Predictions of a model fitted to DFT for known or invented materials.

ML-r2SCAN run on amorphous Si61Al39 oxynitride with 32% N (remark: a learned potential made the glass) finished: estimated electronic band gap taking tail states into account = 3.64 eV
ML-r2SCAN and r2SCAN+rVV10 run on BaHfSe3 [P21/c] finished: high-frequency dielectric constant ε∞ = 8.4
ML-r2SCAN+rVV10 run on CsNaBe2AsN [P63/mmc] finished: E_f = -0.71 eV per atom
ML-r2SCAN+D3 run on non-crystalline Ga–Ge–As–Se (9 at.% Ga, 35 at.% Ge, 36 at.% As and 20 at.% Se) (remark: a learned potential made the glass) finished: energy of formation (E_form) = -0.08 eV per atom
ML-DD-RSH-CAM with spin-orbit coupling run on CaAu2O4 [I41/a] finished: estimated Eg = 4.20 eV
ML-r2SCAN with HSE06 band edges run on AlN (0001) covered by Mo3Ga (remark: this method failed a lab check) finished: n-type Schottky barrier = 2.37 eV
ML-r2SCAN+rVV10 run on Ni(111) on YAlO3(001) (orthorhombic perovskite structure) (remark: this method failed a lab check) finished: interface separation energy = 1.63 J/m²
ML-r2SCAN run on non-crystalline MgAlTaOx (Mg:Al:Ta = 52:26:22) (remark: a learned potential made the glass) finished: energy of formation (E_form) = -2.97 eV per atom